# Surrogate-model predictions for real and hypothetical materials

| Compound | Symmetry | Case | Method | Remark | Result |
|---|---|---|---|---|---|
| Pt3Sn(111) on TiO2(101) (rutile structure) | - | - | ML-r²SCAN+rVV10 with HSE06 band edges | - | n-type barrier height 0.62 eV |
| Ba2Ta3TlH2O11 | P-1 | - | ML-r2SCAN | - | static dielectric constant 24.2 |
| tetragonal HfTi2CN2 | P4mm, #99 | - | ML-r2SCAN | - | estimated band-gap energy 0.00 eV |
| AuPb2/ZnO (000-1) interface | - | - | ML-r²SCAN with HSE06 band edges | this method failed a lab check | n-type barrier height 0.72 eV |
| cubic Ba2YSbO6 | Fm-3m, #225 | Zr-on-Y substitution, in the growth that favours it most | ML-r²SCAN with HSE06 band edges | further charges may be stable | ΔHf (EF = E_VBM + Eg/2) -0.32 eV |
| LuFeTeO6 | R3m | - | ML-r2SCAN | without LO-TO splitting | highest-frequency Γ mode without LO–TO splitting 757 1/cm |
| orthorhombic NbPd4Sb3 | Pmmm, #47 | - | ML-r2SCAN | - | formation energy -0.33 eV/atom |
| monoclinic neodymium(III) phosphate | - | - | ML-r2SCAN | - | electron effective mass 1.74 m0 |
| triclinic ordered Na5Si0.75Ge0.25As0.75P2.25 | P-1, #2 | - | ML-r²SCAN and r²SCAN+rVV10 | - | high-frequency dielectric constant 6.18 |
| tetragonal BaPd2GaSb | P4/nmm, #129 | - | ML-r2SCAN | - | estimated band-gap energy 0.00 eV |
| orthorhombic Tb5BTe5 | Imm2, #44 | - | ML-r2SCAN | - | ρ(300 K) 68 uOhm cm |
| rhombohedral osmium (Os) | R-3m, #166 | isolated W impurity | ML-r²SCAN+rVV10 | - | heat of solution with respect to the pure elemental solute -0.08 eV |
| P63/mmc Zr2N2S(0001) on R-3m Bi2Se3(0001) | - | - | ML-r²SCAN+rVV10 | this method failed a lab check | interface separation energy 0.30 J m⁻² |
| triclinic Cd8Ga7BiP8S8 | P1, #1 | - | ML-DD-r²SCANH with spin-orbit coupling | - | estimated band-gap energy 1.43 eV |
| cubic magnesium telluride (MgTe) | F-43m, #216 | (110) slab | ML-r²SCAN+rVV10 | - | ionisation energy 6.11 eV |
| a-Ga9Sb15Se76 | - | - | ML-HSE06 | a learned potential made the glass | estimated Eg excluding tail states 1.57 eV |
| a-(SiO2)0.817(La2O3)0.118(Y2O3)0.065 | - | - | an ML model of a learned potential | - | mass density ρm 3.42 g/cc |
| P6/mmm YSi2(10-10) on Pm-3m RbCaF3(100) | - | - | ML-r²SCAN+rVV10 with HSE06 band edges | this method failed a lab check | n-type barrier height 3.17 eV |
| In2TiO5 | Pnma | - | ML-r2SCAN | - | average linear thermal expansion coefficient at 300 K 6.3 ×10⁻⁶ K⁻¹ |
| AlAs/In0.3125Ga0.6875As0.9375P0.0625 heterojunction, (001) orientation, at the in-plane lattice constant of GaAs | - | - | ML-HSE06+SOC | this method failed a lab check | CBO (In0.3125Ga0.6875As0.9375P0.0625 − AlAs) -0.36 eV |
| Sc2FeTiO6 | P21/c | - | ML-r²SCAN+U and HSE06 | - | high-frequency dielectric constant 4.98 |
| tetragonal Li2Ca5AlRh2Au | P4mm, #99 | - | ML-r2SCAN | - | estimated band-gap energy 0.00 eV |
| monoclinic Gd2Lu4Si3O15 | P2_1/c, #14 | - | ML-r²SCAN+rVV10 | - | mh 8.1 m0 |
| rhombohedral Mn3PtS8 | R-3m, #166 | - | ML-r²SCAN+rVV10 | - | electron effective mass 0.89 m0 |